Estimates, from a fitted model

# ML-estimated bandgap [eV]; ML-estimated thermal conductivity [W m⁻¹ K⁻¹]; ML-estimated polycrystalline shear modulus [GPa]
GaAs<sub>0.8</sub>N<sub>0.2</sub>: 1.07, 7.8, 51
CuGa<sub>0.26</sub>In<sub>0.74</sub>Se<sub>2</sub>: 1.13, 3.3, 23.6
Ag<sub>2</sub>Ba<sub>2</sub>Mg<sub>2</sub>S<sub>5</sub>: 2.76, 0.77, 26.2
SmNdI<sub>4</sub>: 1.27, 0.8, 10.2
Rb<sub>2</sub>Pt<sub>0.7</sub>Ti<sub>0.3</sub>I<sub>6</sub>: 1.06, 0.41, 6.0
LiBaBr<sub>3</sub>: 6.53, 0.73, 14.2
Bi<sub>0.2</sub>Sb<sub>1.8</sub>Te<sub>4</sub>Pb: 0.23, 0.9, 20.0
Li<sub>2</sub>Si<sub>2</sub>Hg<sub>3</sub>Se<sub>8</sub>: 2.00, 0.66, 15.8